Within ML-DFT (r2SCAN), Nd2Ti4Al2Ga11Co11 (space group P4/nmm) is found to have a Drude plasma energy ħΩ_p of 2.28 eV.